Machine-learning estimates, not calculations

orthorhombic AuSn$_4$(001) on top of tetragonal Nb$_3$B$_2$(100) was studied in ML-estimated r2SCAN+rVV10, where its ideal work of separation equals 2.74 J m⁻².
Within ML-estimated r2SCAN+rVV10, P63/mmc AuSn(10-11) on Pm-3m YbHg(111) is found to have an ideal work of separation of 2.16 J m⁻².
the TiC(110)/Mg(0001) interface was studied in ML-estimated r2SCAN+rVV10 (remark: this method has passed no lab check, and failed one on pairs that react), where its ideal work of separation equals 2.9 J m⁻².
Within ML-estimated r2SCAN+rVV10, rock-salt HoS(100) on top of cubic YH$_2$(111) is found to have an ideal work of separation of 0.94 J m⁻².